Machine-learning estimates, not calculations

alpha-Al<sub>2</sub>O<sub>3</sub>, Hf incorporated on the Al sublattice complexed with an interstitial C atom (Hf<sub>Al</sub>–C<sub>i</sub>) by surrogate HSE06 (remark: shallow levels aren't counted) => transition level above valence band (0/-1) 4.83 eV
zinc-blende SiGe [F-43m, #216], Sb incorporated on the Si sublattice complexed with Se incorporated on the Ge sublattice (Sb<sub>Si</sub>–Se<sub>Ge</sub>), ordered arrangement of the alloy atoms by ML-HSE06 (remark: shallow levels aren't counted) => transition level above valence band (+1/0) 0.98 eV
4H-SiC [P6<sub>3</sub>mc, #186], Ge incorporated on the Si sublattice complexed with an interstitial Cr atom (Ge<sub>Si</sub>–Cr<sub>i</sub>) by estimated HSE06 (remark: shallow levels aren't counted) => transition level above valence band (0/-1) 2.96 eV
alpha-quartz SiO<sub>2</sub>, Te incorporated on the O sublattice complexed with Y incorporated on the Si sublattice (Te<sub>O</sub>–Y<sub>Si</sub>) by ML-predicted HSE06 (remark: shallow levels aren't counted) => transition level above valence band (+1/0) 2.82 eV
rutile SnO<sub>2</sub>, Ti incorporated on the Sn sublattice complexed with Zn incorporated on the Sn sublattice (Ti<sub>Sn</sub>–Zn<sub>Sn</sub>) by ML-predicted HSE06 (remark: shallow levels aren't counted) => transition level above valence band (0/-1) 1.08 eV
zinc-blende ZnSe, C incorporated on the Zn sublattice complexed with O incorporated on the Se sublattice (C<sub>Zn</sub>–O<sub>Se</sub>) by surrogate HSE06 (remark: shallow levels aren't counted) => transition level above valence band (+2/0) 1.19 eV
monoclinic ZrO2 [P21/c], As on O's site next to Mo on Zr's site by ML-estimated HSE06 (remark: shallow levels aren't counted) => transition level above valence band (+7/+5) 1.44 eV
argutite (GeO<sub>2</sub>), C incorporated on the Ge sublattice complexed with an interstitial Cl atom (C<sub>Ge</sub>–Cl<sub>i</sub>) by ML-predicted HSE06 (remark: shallow levels aren't counted) => transition level above valence band (+2/+1) 0.39 eV
monoclinic HfO<sub>2</sub> [P2<sub>1</sub>/c, #14], interstitial F atom complexed with an interstitial Li atom (F<sub>i</sub>–Li<sub>i</sub>) by ML-estimated HSE06 (remark: shallow levels aren't counted) => transition level above valence band (0/-2) 5.68 eV
antiferrodistortive SrTiO<sub>3</sub>, B incorporated on the Sr sublattice complexed with Hf incorporated on the Ti sublattice (B<sub>Sr</sub>–Hf<sub>Ti</sub>) by ML-predicted HSE06 (remark: shallow levels aren't counted) => transition level above valence band (+1/-1) 3.16 eV
InGaZnO<sub>4</sub> [P2/m, #10], Sn incorporated on the Zn sublattice complexed with a native O interstitial (Sn<sub>Zn</sub>–O<sub>i</sub>), ordered arrangement of the alloy atoms by ML-estimated HSE06 (remark: shallow levels aren't counted) => transition level above valence band (+2/0) 1.67 eV
diamond-cubic Ge, substitutional Nb complexed with substitutional P (Nb<sub>Ge</sub>–P<sub>Ge</sub>) by surrogate HSE06 (remark: shallow levels aren't counted) => transition level above valence band (+2/0) 0.26 eV
2H-WSe2 [P63/mmc], Si on W's site next to interstitial Li by ML-estimated HSE06 (remark: shallow levels aren't counted) => transition level above valence band (0/-1) 0.28 eV
wurtzite GaN, Ca incorporated on the Ga sublattice complexed with Y incorporated on the Ga sublattice (Ca<sub>Ga</sub>–Y<sub>Ga</sub>) by ML-predicted HSE06 (remark: shallow levels aren't counted) => transition level above valence band (+1/0) 0.11 eV
monoclinic Ga<sub>2</sub>O<sub>3</sub>, Mo incorporated on the Ga sublattice complexed with Ti incorporated on the Ga sublattice (Mo<sub>Ga</sub>–Ti<sub>Ga</sub>) by surrogate HSE06 (remark: shallow levels aren't counted) => transition level above valence band (+4/+3) 1.04 eV
hexagonal La<sub>2</sub>O<sub>3</sub>, Ga incorporated on the La sublattice complexed with P incorporated on the O sublattice (Ga<sub>La</sub>–P<sub>O</sub>) by surrogate HSE06 (remark: shallow levels aren't counted) => transition level above valence band (+5/+3) 2.2 eV
bixbyite In<sub>2</sub>O<sub>3</sub> [Ia-3, #206], F incorporated on the O sublattice complexed with Sr incorporated on the In sublattice (F<sub>O</sub>–Sr<sub>In</sub>) by ML-HSE06 (remark: shallow levels aren't counted) => transition level above valence band (+1/0) 0.33 eV
HfZrO4 [Pc], Ba on Zr's site next to Zn on Hf's site, an ordered alloy by surrogate HSE06 (remark: shallow levels aren't counted) => transition level above valence band (+1/0) 0.69 eV
diamond cubic Si [Fd-3m], P on Si's site next to interstitial Mn by surrogate HSE06 (remark: shallow levels aren't counted) => transition level above valence band (+2/+1) 0.54 eV
wurtzite ZnO [P6<sub>3</sub>mc, #186], Br incorporated on the O sublattice complexed with N incorporated on the O sublattice (Br<sub>O</sub>–N<sub>O</sub>) by surrogate HSE06 (remark: shallow levels aren't counted) => transition level above valence band (+4/+1) 0.07 eV
wurtzite AlN [P6<sub>3</sub>mc, #186], Fe incorporated on the Al sublattice complexed with W incorporated on the Al sublattice (Fe<sub>Al</sub>–W<sub>Al</sub>) by ML-HSE06 (remark: shallow levels aren't counted) => transition level above valence band (+1/0) 3.02 eV
zinc-blende InP, Sn incorporated on the In sublattice complexed with an interstitial Cu atom (Sn<sub>In</sub>–Cu<sub>i</sub>) by ML-estimated HSE06 (remark: shallow levels aren't counted) => transition level above valence band (+1/0) 1.35 eV
CuAu-I ordered InGaAs2 [P-4m2], Na on Ga's site next to Zn on Ga's site, an ordered alloy by estimated HSE06 (remark: shallow levels aren't counted) => transition level above valence band (0/-1) 0.12 eV
zircon (ZrSiO<sub>4</sub>), Ta incorporated on the Zr sublattice complexed with an interstitial Cr atom (Ta<sub>Zr</sub>–Cr<sub>i</sub>) by ML-HSE06 (remark: shallow levels aren't counted) => transition level above valence band (+1/0) 4.73 eV